According to ML-r2SCAN, AgScO2 (P-4m2) has a shear modulus of 19.3 GPa.
According to ML-r2SCAN, NaTc3O6(001) (Cmmm) has a surface energy of 1.26 J/m².